Surrogate-model predictions

Formula & Space group & Case & Functional & Result \\
\hline
monoclinic HfO2 & - & substitutional Se on the O sublattice next to an Y_Hf substitution & ML-HSE06 & binding energy for Se_O(+4) + Y_Hf(-1) → Se_O–Y_Hf(+3) 1.25 eV \\
4H-SiC & - & nearest-neighbour pair of Se on the Si sublattice and Pt occupying one Si site & surrogate HSE06 & binding energy (positive if they attract) (Pt_Si(-2) + Se_Si(0) → Pt_Si–Se_Si(-2)) 0.92 eV \\
β-Ga2O3 & - & B_Ga-Ti_Ga complex & ML-HSE06 & defect-pair binding energy for B_Ga(0) + Ti_Ga(0) → B_Ga–Ti_Ga(0) 0.14 eV \\
wurtzite GaN & P63mc & Ag_Ga-V_N complex & surrogate HSE06 & binding energy evaluated at mid-gap 2.43 eV \\